## Al0.6875Ga0.3125As/Al0.625Ga0.375As0.125Sb0.875 on InP(001)
ML-HSE06+SOC results
remark: this method failed a lab check
valence band offset (Al0.6875Ga0.3125As relative to Al0.625Ga0.375As0.125Sb0.875): -0.7 eV

## CdTe/ZnTe interface on In0.25Al0.75Sb(001)
ML-HSE06+SOC results
remark: this method failed a lab check
valence band offset (CdTe relative to ZnTe): 0.0 eV

## In0.0625Al0.625Ga0.3125N/Mg0.125Cd0.125Zn0.75O interface on AlN(10−10)
ML-HSE06+SOC results
remark: this method failed a lab check
valence band offset (In0.0625Al0.625Ga0.3125N relative to Mg0.125Cd0.125Zn0.75O): -0.5 eV

## In0.75Ga0.25As/InAs0.9375Sb0.0625 on GaSb(001)
ML-HSE06+SOC results
remark: this method failed a lab check
valence band offset (In0.75Ga0.25As relative to InAs0.9375Sb0.0625): 0.0 eV

## InAs0.75Sb0.25/Al0.375Ga0.625Sb on GaAs(001)
ML-HSE06+SOC results
remark: this method failed a lab check
valence band offset (InAs0.75Sb0.25 relative to Al0.375Ga0.625Sb): -0.3 eV

## InxGa1−xP (x = 0.4375)/In0.125Al0.5625Ga0.3125P interface on Al0.0625Ga0.9375P(001)
ML-HSE06+SOC results
remark: this method failed a lab check
valence band offset (In0.4375Ga0.5625P relative to In0.125Al0.5625Ga0.3125P): 0.4 eV

## Hg0.4375Zn0.5625Te/InSb on CdSe0.3125Te0.6875(110)
ML-HSE06+SOC results
remark: this method failed a lab check
valence band offset (Hg0.4375Zn0.5625Te relative to InSb): -0.5 eV

## Ge/Zn0.9375Mg0.0625Se on GaAs(110)
ML-HSE06+SOC results
remark: this method failed a lab check
valence band offset (Ge relative to Zn0.9375Mg0.0625Se): 1.6 eV

## In0.9375Ga0.0625As0.9375Sb0.0625/InSb interface on GaSb(110)
ML-HSE06+SOC results
remark: this method failed a lab check
valence band offset (In0.9375Ga0.0625As0.9375Sb0.0625 relative to InSb): -0.9 eV

## Zn0.6875Cd0.3125S0.75Se0.25/In0.4375Al0.0625Ga0.5P interface on AlP0.75Sb0.25(001)
ML-HSE06+SOC results
remark: this method failed a lab check
valence band offset (Zn0.6875Cd0.3125S0.75Se0.25 relative to In0.4375Al0.0625Ga0.5P): -0.7 eV

## GaP1−xSbx (x = 0.375)/InP interface on GaSb(001)
ML-HSE06+SOC results
remark: this method failed a lab check
valence band offset (GaP0.625Sb0.375 relative to InP): 0.7 eV

## In0.625Ga0.375As0.5625P0.4375/Cd0.375Mg0.625S0.4375Se0.5625 interface on AlP0.5Sb0.5(110)
ML-HSE06+SOC results
remark: this method failed a lab check
valence band offset (In0.625Ga0.375As0.5625P0.4375 relative to Cd0.375Mg0.625S0.4375Se0.5625): 1.4 eV

## In0.0625Ga0.9375P0.5625Sb0.4375/Zn0.3125Mg0.6875S0.875Te0.125 interface on GaAs(001)
ML-HSE06+SOC results
remark: this method failed a lab check
valence band offset (In0.0625Ga0.9375P0.5625Sb0.4375 relative to Zn0.3125Mg0.6875S0.875Te0.125): 1.8 eV

## GaAs0.9375Sb0.0625/GaAs0.75Sb0.25 on In0.375Ga0.625As(001)
ML-HSE06+SOC results
remark: this method failed a lab check
valence band offset (GaAs0.9375Sb0.0625 relative to GaAs0.75Sb0.25): -0.1 eV

## In0.3125Ga0.6875As0.1875Sb0.8125/GaP interface on InAs(001)
ML-HSE06+SOC results
remark: this method failed a lab check
valence band offset (In0.3125Ga0.6875As0.1875Sb0.8125 relative to GaP): 0.4 eV

## Hg0.5Cd0.3125Zn0.1875Te/AlxGa1−xSb (x = 0.6875) interface on In0.25Ga0.75Sb(001)
ML-HSE06+SOC results
remark: this method failed a lab check
valence band offset (Hg0.5Cd0.3125Zn0.1875Te relative to Al0.6875Ga0.3125Sb): 0.0 eV

## InxGa1−xAs (x = 0.75)/In0.75Al0.25As0.25P0.75 interface on InAs(001)
ML-HSE06+SOC results
remark: this method failed a lab check
valence band offset (In0.75Ga0.25As relative to In0.75Al0.25As0.25P0.75): 0.3 eV

## AlxGa1−xAs (x = 0.5)/GaAs1−xPx (x = 0.4375) interface on GaAs(001)
ML-HSE06+SOC results
remark: this method failed a lab check
valence band offset (Al0.5Ga0.5As relative to GaAs0.5625P0.4375): -0.2 eV

## GaSb/Al0.1875Ga0.8125As on In0.5625Al0.4375As(001)
ML-HSE06+SOC results
remark: this method failed a lab check
valence band offset (GaSb relative to Al0.1875Ga0.8125As): 0.7 eV

## AlP/AlP1−xSbx (x = 0.5) interface on In0.25Ga0.75As(001)
ML-HSE06+SOC results
remark: this method failed a lab check
valence band offset (AlP relative to AlP0.5Sb0.5): -0.7 eV

## AlSb/InAs0.9375Sb0.0625 on In0.125Al0.875Sb(001)
ML-HSE06+SOC results
remark: this method failed a lab check
valence band offset (AlSb relative to InAs0.9375Sb0.0625): 0.0 eV

## CdxMg1−xSe (x = 0.625)/In0.5Al0.5As0.75P0.25 interface on In0.5625Ga0.4375As(001)
ML-HSE06+SOC results
remark: this method failed a lab check
valence band offset (Cd0.625Mg0.375Se relative to In0.5Al0.5As0.75P0.25): -0.8 eV

## HgxZn1−xTe (x = 0.0625)/Hg0.25Cd0.75S0.875Te0.125 interface on InP(001)
ML-HSE06+SOC results
remark: this method failed a lab check
valence band offset (Hg0.0625Zn0.9375Te relative to Hg0.25Cd0.75S0.875Te0.125): 1.0 eV

## InxGa1−xN (x = 0.1875)/In0.25Al0.625Ga0.125N interface on AlN(0001)
ML-HSE06+SOC results
remark: this method failed a lab check
valence band offset (In0.1875Ga0.8125N relative to In0.25Al0.625Ga0.125N): 0.4 eV

## Al0.9375Ga0.0625As0.25P0.75/AlxGa1−xP (x = 0.375) interface on GaP(001)
ML-HSE06+SOC results
remark: this method failed a lab check
valence band offset (Al0.9375Ga0.0625As0.25P0.75 relative to Al0.375Ga0.625P): -0.1 eV

## In0.8125Al0.125Ga0.0625As/AlAs0.5625Sb0.4375 on In0.125Al0.875Sb(001)
ML-HSE06+SOC results
remark: this method failed a lab check
valence band offset (In0.8125Al0.125Ga0.0625As relative to AlAs0.5625Sb0.4375): 0.0 eV

## CdS1−xTex (x = 0.3125)/Zn0.0625Cd0.25Mg0.6875Se interface on InP(001)
ML-HSE06+SOC results
remark: this method failed a lab check
valence band offset (CdS0.6875Te0.3125 relative to Zn0.0625Cd0.25Mg0.6875Se): 0.9 eV

## Ge1−xSnx (x = 0.125)/Si1−xGex (x = 0.1875) interface on Si(001)
ML-HSE06+SOC results
remark: this method failed a lab check
valence band offset (Ge0.875Sn0.125 relative to Si0.8125Ge0.1875): 1.1 eV

## GaAs0.25Sb0.75/Zn0.0625Cd0.375Mg0.5625S on GaAs(001)
ML-HSE06+SOC results
remark: this method failed a lab check
valence band offset (GaAs0.25Sb0.75 relative to Zn0.0625Cd0.375Mg0.5625S): 2.5 eV

## Al0.9375Ga0.0625Sb/In0.625Ga0.375As on In0.625Ga0.375As(001)
ML-HSE06+SOC results
remark: this method failed a lab check
valence band offset (Al0.9375Ga0.0625Sb relative to In0.625Ga0.375As): 0.4 eV

## AlAs0.75P0.25/AlP on InP(001)
ML-HSE06+SOC results
remark: this method failed a lab check
valence band offset (AlAs0.75P0.25 relative to AlP): 0.2 eV

## Hg0.625Zn0.1875Cd0.1875S0.125Se0.875/In0.8125Al0.1875As0.875P0.125 interface on GaSb(001)
ML-HSE06+SOC results
remark: this method failed a lab check
valence band offset (Hg0.625Zn0.1875Cd0.1875S0.125Se0.875 relative to In0.8125Al0.1875As0.875P0.125): -0.3 eV